1. Ti4ErB (space group P6/mmm): ML-DFT-PBEsol ρ(300 K) 67 micro-ohm cm